Surrogate-model predictions

Q: What does estimated r2SCAN+rVV10 give for TaB(010) on top of V$_{6}$Si$_{5}$(010)?
A: The work of separation (WoS) is 4.8 J/m2.

Q: What does estimated r2SCAN+rVV10 give for ZrMo$_{2}$(100) on top of CoSi$_{2}$(110)?
A: The work of separation (WoS) is 4.6 J/m2.

Task: estimate the estimated r2SCAN+rVV10 result for TmIn$_{3}$(110) on top of NaScO$_{2}$(10$\bar{1}$4) (remark: this method failed a lab check: work of separation).
Answer: work of separation (WoS) 0.9 J/m2

Task: estimate the estimated r2SCAN+rVV10 result for tetragonal MoO$_{2}$(100) on top of CoPt(100).
Answer: work of separation (WoS) 2 J/m2

Q: What does estimated r2SCAN+rVV10 give for I4/mcm Ta5Si3(110) on I-42d CdSnAs2(110) (remark: this method failed a lab check: work of separation)?
A: The work of separation (WoS) is 2.6 J/m2.

Q: What does estimated r2SCAN+rVV10 give for ZrRh$_{3}$(100) on top of PtAl(110)?
A: The work of separation (WoS) is 3.9 J/m2.

Task: estimate the estimated r2SCAN+rVV10 result for Pm-3m SrTiO3(100) on Cmc21 SrBi2Ta2O9(100).
Answer: work of separation (WoS) 1.9 J/m2

Task: estimate the estimated r2SCAN+rVV10 result for AuZn(110) on top of CaMg$_{2}$Sb$_{2}$(0001) (remark: this method failed a lab check: work of separation).
Answer: work of separation (WoS) 1.3 J/m2

Q: What does estimated r2SCAN+rVV10 give for the Na(110)/CaO(110) interface (remark: this method failed a lab check: a work of adhesion's change between two substrates)?
A: The interfacial cleavage energy is 0.8 J/m2.

Task: estimate the estimated r2SCAN+rVV10 result for TiGa$_{3}$(112) on top of CaCN$_{2}$(01$\bar{1}$2) (remark: this method failed a lab check: work of separation).
Answer: work of separation (WoS) 0.8 J/m2

Task: estimate the estimated r2SCAN+rVV10 result for KSmS$_{2}$(10$\bar{1}$4) on top of Ba$_{2}$ZnN$_{2}$(001).
Answer: work of separation (WoS) 1 J/m2

Q: What does estimated r2SCAN+rVV10 give for LaNi$_{2}$(110) on top of Sc$_{3}$InN(110)?
A: The work of separation (WoS) is 2.4 J/m2.

Q: What does estimated r2SCAN+rVV10 give for Nb$_{3}$Si$_{2}$(111) on top of SnO$_{2}$(101) (remark: this method failed a lab check: work of separation)?
A: The work of separation (WoS) is 3.5 J/m2.

Task: estimate the estimated r2SCAN+rVV10 result for CuGaS$_{2}$(110) on top of RbLuSe$_{2}$(10$\bar{1}$4).
Answer: work of separation (WoS) 0.5 J/m2

Q: What does estimated r2SCAN+rVV10 give for CaF$_{2}$(110) on top of NdSF(001)?
A: The work of separation (WoS) is 0.6 J/m2.

Task: estimate the estimated r2SCAN+rVV10 result for Nb$_{3}$Te$_{4}$(10$\bar{1}$0) on top of IrGe(011).
Answer: work of separation (WoS) 1.7 J/m2

Task: estimate the estimated r2SCAN+rVV10 result for Nb$_{3}$Si(110) on top of AlAsO$_{4}$(01$\bar{1}$2) (remark: this method failed a lab check: work of separation).
Answer: work of separation (WoS) 3.4 J/m2

Q: What does estimated r2SCAN+rVV10 give for Ru$_{2}$Si(010) on top of V$_{2}$AlC(10$\bar{1}$0)?
A: The work of separation (WoS) is 2.8 J/m2.

Task: estimate the estimated r2SCAN+rVV10 result for P42/mnm IrO2(110) on P4/mmm MnAl(001).
Answer: work of separation (WoS) 4.3 J/m2

Task: estimate the estimated r2SCAN+rVV10 result for Pd$_{3}$Te$_{2}$(110) on top of PtSn(10$\bar{1}$1).
Answer: work of separation (WoS) 2.1 J/m2

Q: What does estimated r2SCAN+rVV10 give for Y$_{5}$Ge$_{3}$(10$\bar{1}$0) on top of Pb(111)?
A: The work of separation (WoS) is 1.9 J/m2.

Q: What does estimated r2SCAN+rVV10 give for NdS(100) on top of PrN(100) (remark: this method failed a lab check: work of separation)?
A: The work of separation (WoS) is 0.9 J/m2.

Task: estimate the estimated r2SCAN+rVV10 result for GaGeTe(0001) on top of MgI$_{2}$(0001).
Answer: work of separation (WoS) 0.2 J/m2

Task: estimate the estimated r2SCAN+rVV10 result for Cmcm Gd3NbO7(111) on Immm CsS(011).
Answer: work of separation (WoS) 1 J/m2

Q: What does estimated r2SCAN+rVV10 give for the Hf(0001)/B-ended ScB$_{2}$(11$\bar{2}$1) interface (remark: this method has passed no lab check, and failed one on pairs that react)?
A: The interfacial cleavage energy is 5 J/m2.

Task: estimate the estimated r2SCAN+rVV10 result for Ba$_{2}$Nb$_{5}$O$_{9}$(001) on top of Nb$_{4}$N$_{5}$(100).
Answer: work of separation (WoS) 1.8 J/m2

Q: What does estimated r2SCAN+rVV10 give for IrGe(101) on top of hexagonal CdS(10$\bar{1}$0) (remark: this method failed a lab check: work of separation)?
A: The work of separation (WoS) is 1.3 J/m2.

Q: What does estimated r2SCAN+rVV10 give for Pt(111) on top of BaMg$_{2}$Bi$_{2}$(0001) (remark: this method failed a lab check: work of separation)?
A: The work of separation (WoS) is 2.3 J/m2.

Task: estimate the estimated r2SCAN+rVV10 result for the Cu$_{3}$Au(111)/NaCl(110) interface (remark: this method failed a lab check: a work of adhesion's change between two substrates).
Answer: interfacial cleavage energy 0.6 J/m2

Task: estimate the estimated r2SCAN+rVV10 result for Pt(111) on top of YGe$_{3}$(010).
Answer: work of separation (WoS) 4 J/m2

Task: estimate the estimated r2SCAN+rVV10 result for the Sb(0001)/Al-ended Nb$_{2}$AlC(0001) interface (remark: this method has passed no lab check, and failed one on pairs that react).
Answer: interfacial cleavage energy 1.1 J/m2

Task: estimate the estimated r2SCAN+rVV10 result for MnPt(001) on top of PdCoO$_{2}$(01$\bar{1}$5).
Answer: work of separation (WoS) 3.6 J/m2